ML-r2SCAN+U predicts that the (111) surface of BaW2O6 (C2/m) has a surface energy γ of 0.61 J/m2.
ML-r²SCAN predicts that the (10-14) surface plane of rhombohedral tantalum vanadium nitride Ta11VN12 (R32, no. 155) has a surface energy γ of 3.12 J/m2.
ML-r²SCAN gives the (100) surface plane of tetragonal zinc molybdenum lead nitride ZnMo2PbN4 (I-4, no. 82) a surface energy γ of 0.86 J/m2.
ML-r²SCAN gives the (100) surface plane of triclinic strontium calcium ruthenium oxide Sr4Ca6Ru7O27 (P1, no. 1) a surface energy γ of 1.12 J/m2.
ML-r²SCAN gives the (010) surface of BaSr2Al2N4 (Pnna) a surface energy γ of 0.90 J/m2.
ML-r²SCAN gives the (102) surface plane of orthorhombic La2CuGa3 intermetallic (Pmm2, no. 25) a surface energy γ of 1.04 J/m2.
ML-r²SCAN gives the (10-10) surface of YNb2B6 (P6/mmm) a surface energy γ of 2.74 J/m2.
ML-r2SCAN+rVV10 predicts that the (001) surface plane of orthorhombic Cs2Te2Se (Pnma, no. 62) has a surface energy γ of 0.25 J/m2.
ML-r2SCAN+U gives the (111) surface of Sr3MnO2(AlO3)2 (C2/m) a surface energy γ of 1.24 J/m2.
ML-r2SCAN+rVV10 gives the (4-3-11) surface plane of rhombohedral Ga3CaBa6KTe3 (R3, no. 146) a surface energy γ of 0.50 J/m2.
ML-r²SCAN predicts that the (001) surface plane of orthorhombic KSbClF3 (Pbca, no. 61) has a surface energy γ of 0.15 J/m2.
ML-r2SCAN+rVV10 predicts that the (001) surface plane of orthorhombic tungsten hexafluoride has a surface energy γ of 0.11 J/m2.